CsTbZnSe3 (space group Cmcm), Fe on Zn's site
functional: ML-DD-RSH-CAM
remark: further charges may be stable; 4f levels left out
E(+1/0) - E_VBM: 1.11 eV

palladium(II) selenide (101̄0) surface (space group P6₃/mmc)
functional: ML-RPBE
E_ads of CO (RPBE): -0.43 eV